Estimates, from a fitted model

For each compound: ML-estimated formation energy [eV/atom]; ML-estimated highest phonon frequency [cm⁻¹]; ML-estimated bulk modulus [GPa]
PV3Se9 -0.55, 481, 30
ErAlF6 -4.1, 688, 61
Nb0.27Ta0.73S2 -1.2, 409, 56
Li5As3 -0.65, 396, 36
Sm6Dy4Ru6O27 -2.8, 709, 160
HCo2Ge -0.14, 815, 190
YbRu5 -0.03, 275, 210
VIn8O8 -1.6, 591, 100
Ba1.724H2.447Br0.03Cl0.97 -1.3, 919, 31
ZrGe2Br8Cl4 -1.1, 409, 10
As2O6Sr -2.1, 753, 110
orthorhombic CrNiGe (Pnma, #62) -0.25, 288, 140
EuSn2 -0.66, 154, 45
V2Al5 -0.26, 396, 120
Ce0.9Sm0.1C0.99 -0.47, 787, 80
Cr1.94In0.02Se3 -0.70, 279, 63
Si2As6O19 -1.7, 1076, 62
LiBe3H2SCl7 -1.4, 1628, 17
SbV -0.22, 249, 80
Ca4Al4SeO12 -3.1, 900, 90
Zn2N6 (P21/c) 0.42, 2127, 28
Gd3B2H3O6 -2.6, 2162, 100
Li1.3In0.7 -0.26, 363, 31
K4FeF6 -2.8, 404, 40